# Output of a DFT surrogate for possibly hypothetical materials (not calculations)

[ML-r2SCAN] Ti3Cu4 deposited on AlGaN2(0001): interfacial energy = -0.37 J/m²
[ML-r2SCAN] LaH2 on c-BN(110): interfacial energy = 2.67 J/m²
[ML-r2SCAN] ZrC deposited on Ga2AsSb(001): interfacial energy = 0.46 J/m²
[ML-r2SCAN] TaPt3 deposited on 3C-SiC(001): interfacial energy = 1.19 J/m²
[ML-r2SCAN] PtSn4 on 3C-SiC(001): interfacial energy = 1.43 J/m²
[ML-r2SCAN] V3Si deposited on α-Ga2O3(0001): interfacial energy = -1.08 J/m²
[ML-r2SCAN] Cr3Si deposited on diamond(001): interfacial energy = 4.60 J/m²
[ML-r2SCAN] Fe2B deposited on ZnO(000-1): interfacial energy = 1.94 J/m²
[ML-r2SCAN] CuAl deposited on SiGe(001): interfacial energy = 1.13 J/m²
[ML-r2SCAN] ZrGa on GaAs(001): interfacial energy = 0.08 J/m²
[ML-r2SCAN] RhGa deposited on Si(111), with Er segregation: interfacial energy = -0.20 J/m²
[ML-r2SCAN] Os on GaN(0001): interfacial energy = 2.80 J/m²
[ML-r2SCAN] α-FeSi2 deposited on α-Ga2O3(0001): interfacial energy = -1.47 J/m²
[ML-r2SCAN] PtGa2 deposited on InGaP2(110): interfacial energy = 0.78 J/m²
[ML-r2SCAN] Pd2Ga deposited on GaN(000-1): interfacial energy = 1.72 J/m²
[ML-r2SCAN] Sr deposited on InGaAs2(001): interfacial energy = -3.04 J/m²
[ML-r2SCAN] V3Ge deposited on AlN(10-10): interfacial energy = 2.37 J/m²
[ML-r2SCAN] WGe2 on Si(110): interfacial energy = 0.94 J/m²
[ML-r2SCAN] TiGe2 on ZnTe(110): interfacial energy = 1.06 J/m²
[ML-r2SCAN] TiCr2 deposited on N-terminated diamond(110): interfacial energy = 3.75 J/m²
[ML-r2SCAN] Sc3Si5 on CdS(10-10): interfacial energy = -0.69 J/m²
[ML-r2SCAN] YNi3 deposited on AlGaSb2(001): interfacial energy = -0.04 J/m²
[ML-r2SCAN] RhSn2 on AlN(10-10): interfacial energy = 2.20 J/m²
[ML-r2SCAN] TiGa3 deposited on CdTe(001): interfacial energy = 0.94 J/m²